Predictions of a model fitted to DFT for known or invented materials (not simulated directly).

Formula & Symmetry & System & Method & Remark & (0/-) level relative to the valence band maximum [eV] \\
\hline
orthorhombic UOCl4 & No. 45 & native U interstitial & ML-HSE & further charges may be stable & 2.96 \\
Na2HfSi2O7 & P-1 & Nb on Hf's site & ML-r2SCAN with HSE06 band edges & further charges may be stable & 5.35 \\
monoclinic La4GdO7 & No. 8 & missing Gd atom & ML-r2SCAN with HSE06 band edges & further charges may be stable & 0.40 \\
CoGa3C2Se2 & P-4m2 & Co vacancy & ML-HSE & further charges may be stable & 0.60 \\
monoclinic Sr2Zr3O8 & No. 12 & Li-on-Sr substitution & ML-DD-RSH-CAM & further charges may be stable & 2.26 \\
monoclinic CaAl2O4 & No. 11 & Li-on-Ca substitution & ML-DD-RSH-CAM & further charges may be stable & 2.04 \\
monoclinic ordered GeSe1.5Te0.5 & No. 8 & Sb-on-Te substitution & ML-r2SCAN+rVV10 with HSE06 band edges & further charges may be stable & 1.03 \\
orthorhombic Sc2Se3 & No. 70 & Sb-on-Se substitution & ML-r2SCAN with HSE06 band edges & further charges may be stable & 0.64 \\
triclinic RuMo2Se4 & No. 2 & N-on-Se substitution & ML-r2SCAN with HSE06 band edges & further charges may be stable & 0.32 \\
tetragonal Al2GeTe & No. 122 & Pt-on-Te substitution & ML-HSE & further charges may be stable & 0.54 \\
tetragonal Li5GaS4 & No. 111 & Fe-on-Li substitution & ML-r2SCAN+rVV10 with HSE06 band edges & further charges may be stable & 3.79 \\
Be2Sn2As3P & C2 & Al on Sn's site & ML-r2SCAN with HSE06 band edges & further charges may be stable & 0.01 \\
Li4ZnN2 & Immm & Li on N's site & ML-HSE & further charges may be stable & 1.91 \\
rhombohedral CaMg(CO3)2 & No. 148 & Pt-on-Mg substitution & ML-HSE & further charges may be stable & 5.62 \\
monoclinic Na2Pb3ThTe6 & No. 12 & native Th interstitial & ML-r2SCAN+rVV10 with HSE06 band edges & further charges may be stable & 1.67 \\
RbKS & Pnma & Sb on Rb's site & ML-r2SCAN with HSE06 band edges & further charges may be stable & 2.85 \\
monoclinic CsRbSiTe2Se & No. 12 & missing Rb atom & ML-HSE & further charges may be stable & 0.50 \\
monoclinic AuAlF8 & No. 4 & missing Al atom & ML-HSE & further charges may be stable & 1.97 \\
orthorhombic Rb2Li14Pb3O14 & No. 71 & P-on-O substitution & ML-HSE & further charges may be stable & 2.62 \\
orthorhombic Ag8TiSe6 & No. 31 & missing Se atom & ML-HSE & further charges may be stable & 1.19 \\
monoclinic InAg5Sn2Te4S4 & No. 4 & missing Ag atom & ML-DD-RSH-CAM & further charges may be stable & 0.03 \\
orthorhombic Y2Al4O9 & No. 55 & Ni-on-Al substitution & ML-HSE & further charges may be stable & 1.80 \\
Zn2Si2SbP3 & C2 & Ge on P's site & ML-DD-RSH-CAM & further charges may be stable & 0.41 \\
rhombohedral CaLa2HfO6 & No. 146 & native O interstitial & ML-r2SCAN with HSE06 band edges & further charges may be stable & 2.09 \\
Ruddlesden–Popper Ba3Zr2O7 & - & Nb-on-Zr substitution & ML-DD-RSH-CAM & further charges may be stable & 5.26 \\
trigonal BaMg2Bi2 & No. 164 & Nd-on-Ba substitution & ML-r2SCAN+rVV10 with HSE06 band edges & further charges may be stable; 4f levels left out & 1.29 \\
hexagonal BaGa(BO3)F2 & No. 176 & C-on-F substitution & ML-r2SCAN with HSE06 band edges & further charges may be stable & 3.34 \\
tetragonal SiSe2 & No. 137 & missing Si atom & ML-r2SCAN+rVV10 with HSE06 band edges & further charges may be stable & 0.77 \\
orthorhombic CdZn4Te4S & No. 44 & F-on-S substitution & ML-HSE & further charges may be stable & 1.27 \\
rhombohedral ScInO3 & No. 148 & Mg-on-In substitution & ML-r2SCAN with HSE06 band edges & further charges may be stable & 0.95 \\
monoclinic LiY3Ge2O8F2 & No. 15 & missing F atom & ML-r2SCAN with HSE06 band edges & further charges may be stable & 5.75 \\
tetragonal AgMg2InSe4 & No. 121 & N-on-Se substitution & ML-r2SCAN+rVV10 with HSE06 band edges & further charges may be stable & 0.54 \\